Rough figures, taken from calculations and perturbed at random.

Density functional theory with approximate PBE0 puts the metastable transition level above valence band (-2/-3) for Al on Zr's site next to Mg on Hf's site in HfZrO4 (Pc, an ordered alloy) (remark: Al_Zr–Mg_Hf can rearrange into a lower defect) at 1.6 eV.
Method: approximate r²SCAN+rVV10 with HSE06 band edges; property: valence offset (film less substrate); structure: Sr₃V₂O₈(0001) [R-3m] on top of AlInP₂(100) [P-4m2] [zincblende (110)]; value: about -2.45 eV.
Approximate PBE0 predicts the binding energy (positive if they attract) (Al_La(0) + O_i(+2) → Al_La–O_i(+2)) for Al on La's site next to interstitial O in hexagonal La2O3 (P-3m1) (remark: the host may rearrange around Al_La–O_i(+2); the host may rearrange around O_i(+2)) to be about 0.5 eV.
Turning to the Va_O–Hᵢ center in ZrSiO₄ (zirconium(IV) silicate) (#141), the approximate HSE06 binding energy (positive if they attract) (between neutral defects) amounts to 2.64 eV.
Based on approximate r²SCAN+rVV10, the unrelaxed work of separation for monolayer arsenene on Zn(0001) is estimated at 0.59 J/m².
Note that the approximate r²SCAN (VASP, relaxed, spin orbit: False) shift of the electron barrier for a-Ti₀.₅₀(Si,Ge)0.50/Si₀.₅Ge₀.₅ (contact sample 2, dopant: Sb on Ge, plane 4, site 3, NN: 1 Ge, 3 Si) is -0.50 eV.
